ML-r2SCAN gives Al2Ir3Zn (space group P4/mmm, tetragonal) a single-crystal elastic constant C44 of 137.3 GPa.
ML-r2SCAN gives Ca3Ga3Ir2 (space group Cmcm, orthorhombic) a single-crystal elastic constant C44 of 32.7 GPa.
ML-r2SCAN gives HfPtRu (space group Pnma, orthorhombic) a single-crystal elastic constant C44 of 106.5 GPa.
ML-r2SCAN gives Fe8ScTa3 (space group R3m, rhombohedral) a single-crystal elastic constant C44 of 94.1 GPa.
ML-r2SCAN predicts that Ca2Ni7P3Zn (space group I-4m2, tetragonal) has a single-crystal elastic constant C44 of 75.7 GPa.
ML-r2SCAN predicts that Ca2In4Ir3Pt (space group P-4m2, tetragonal) has a single-crystal elastic constant C44 of 23.9 GPa.
ML-r2SCAN+rVV10 and r2SCAN gives ordered K1.5Na0.5ScCuTe2.5S0.5 (space group Pm, monoclinic) a single-crystal elastic constant C44 of 17.1 GPa.
ML-r2SCAN+rVV10 gives CdGe2Sn2Te6 (space group P4_332, cubic) a single-crystal elastic constant C44 of 13.9 GPa.
ML-r2SCAN gives Pt4AgGa (space group P4/mmm) a single-crystal elastic constant C44 of 62.3 GPa.
ML-r2SCAN gives Cu2PRu2Ta4 (space group P2/c, monoclinic) a single-crystal elastic constant C44 of 103.3 GPa.
ML-r2SCAN+rVV10 predicts that MgSn9Te12Zn2 (space group R-3m, rhombohedral) has a single-crystal elastic constant C44 of 31.6 GPa.
ML-r2SCAN predicts that As4Co3IrLa2 (space group P-4m2, tetragonal) has a single-crystal elastic constant C44 of 83.6 GPa.
ML-r2SCAN gives Pt6SiY2 (space group C2/m, monoclinic) a single-crystal elastic constant C44 of 53.8 GPa.
ML-r2SCAN+rVV10 gives Dy2Tl7CdTe14 (space group P42/mmc) a single-crystal elastic constant C44 of 13.1 GPa.
ML-r2SCAN predicts that InIr2Ti5 (space group P-4m2, tetragonal) has a single-crystal elastic constant C44 of 50.5 GPa.
ML-r2SCAN predicts that ordered Y2Si1.5Sn0.5O7 (space group R-3m, rhombohedral) has a single-crystal elastic constant C44 of 121.1 GPa.